Output of a DFT surrogate for possibly hypothetical materials:

ML-HSE06 with spin-orbit coupling where it matters, averaged at 300 K gives SrPbS₂ (strontium lead sulfide) (R3̄m, no. 166) a direction-averaged hole mass from HSE06 of 0.5 m0.

ML-r2SCAN meta-GGA predicts that Na₂BeS₂ (sodium beryllium sulfide) (Ibam, no. 72) has a hole eff. mass of 1.6 m0.

ML-r2SCAN meta-GGA predicts that La₂Te₄O₁₁ (C2/c, no. 15) has a hole eff. mass of 3.0 m0.

ML-r²SCAN+rVV10 predicts that BaSn₂P₂ (barium tin phosphide) (P4₂mc, no. 105) has a hole eff. mass of 0.4 m0.

ML-r2SCAN meta-GGA gives SrMgS₂ (strontium magnesium sulfide) (Pnma, no. 62) a hole eff. mass of 1.1 m0.

ML-r²SCAN+rVV10 predicts that ScIn₄Cl₇ (scandium indium chloride) (C2/m, no. 12) has a hole eff. mass of 1.0 m0.

ML-r²SCAN+rVV10 predicts that KRbCeAg2Se4 (P1) has a hole eff. mass of 1.3 m0.

ML-r2SCAN meta-GGA predicts that AuBaF₅ (gold barium fluoride) (C2/c, no. 15) has a hole eff. mass of 6 m0.

ML-r²SCAN+rVV10 predicts that BaInSbS₄ (P2₁/m, no. 11) has a hole eff. mass of 1.4 m0.

ML-r2SCAN meta-GGA gives Ge₂Ba₂Zr₇(P₄O₁₃)₂(P₂O₇)₂ (P1̄, no. 2) a hole eff. mass of 13 m0.

ML-r²SCAN+rVV10 predicts that H₉C₁₀SeBrN (Pm, no. 6) has a hole eff. mass of 4 m0.

ML-r²SCAN+U gives SrNb(PO₄)₂ (P1̄, no. 2) a hole eff. mass of 17 m0.

ML-r2SCAN meta-GGA predicts that NpPb₇O₄F₂₀ (C2/m, no. 12) has a hole eff. mass of 9 m0.

ML-r²SCAN+rVV10 predicts that the Ba-Sr-Bi compound Ba₂SrBi₂ (Cmc2₁, no. 36) has a hole eff. mass of 0.8 m0.

ML-r²SCAN+rVV10 predicts that HgAuBr₃ (mercury gold bromide) (Cm, no. 8) has a hole eff. mass of 1.3 m0.

ML-r²SCAN+rVV10 gives CuMg2GaS4 (Pmn21) a hole eff. mass of 2.6 m0.

ML-r²SCAN+rVV10 predicts that CsBi₂CuS₄ (cesium bismuth copper sulfide) (Cmc2₁, no. 36) has a hole eff. mass of 1.6 m0.

ML-r²SCAN+rVV10 predicts that Hg3S2I2 (C2/c) has a hole eff. mass of 1.7 m0.

ML-r²SCAN+rVV10 predicts that K₂Y₂NpS₆ (potassium yttrium neptunium sulfide) (C2/m, no. 12) has a hole eff. mass of 13 m0.

ML-r²SCAN+rVV10 gives Y3AsTe3 (P63/m) a hole eff. mass of 0.5 m0.

ML-r2SCAN meta-GGA predicts that BaIn(BO₃)F₂ (Cmce, no. 64) has a hole eff. mass of 5 m0.

ML-r2SCAN meta-GGA predicts that indium monosulfide (Pnnm, no. 58) has a hole eff. mass of 0.6 m0.

ML-r²SCAN+U gives YMnC₂O₈ (P1̄, no. 2) a hole eff. mass of 7 m0.

ML-r2SCAN meta-GGA predicts that KDyW2O8 (C2/c) has a hole eff. mass of 4 m0.